cubic CaTaHf4 (space group F-43m) by ML-DFT (r2SCAN) -> L* 78.5
Sc4Pt5Au (space group C2/m) by ML-DFT (r2SCAN) -> L* 75.3
Ca2Pt6Sb (space group C2/m) by ML-DFT (r2SCAN) -> L* 80.8
tetragonal MgRu5Pd4 (space group P4/mmm) by ML-DFT (r2SCAN) -> L* 88.9
monoclinic Ca3Pd3Mn (space group C2/m) by ML-DFT (r2SCAN) -> L* 77.1
LiMg3Zn (space group R3m) by ML-DFT (r2SCAN) -> L* 92.0
tetragonal VRhCoPt (space group I-4m2) by ML-DFT (r2SCAN) -> L* 84.8
orthorhombic Cu2Ni6Pd3Pt (space group Cmcm) by ML-DFT (r2SCAN) -> L* 85.6
tetragonal Li7Ca7BeCu2Mo7P14 (space group I-4m2) by ML-DFT (r2SCAN) -> L* 69.8
monoclinic Ba2GdO3 (space group C2/m) by ML-r²SCAN+rVV10 -> L* 39.4
tetragonal LaMg2P2 (space group P4/mmm) by ML-DFT (r2SCAN) -> L* 57.3
trigonal Ti4BSe5 (space group P-3) by ML-DFT (r2SCAN) -> L* 67.8
Y3Ir2Si2 (space group Cmcm) by ML-DFT (r2SCAN) -> L* 73.3
monoclinic Mg4Ag2In (space group Cm) by ML-DFT (r2SCAN) -> L* 91.4
hexagonal BaAg2F (space group P-6m2) by ML-DFT (r2SCAN) -> L* 69.7
orthorhombic MnAlFe2Si10 (space group Cmcm) by ML-DFT (r2SCAN) -> L* 75.3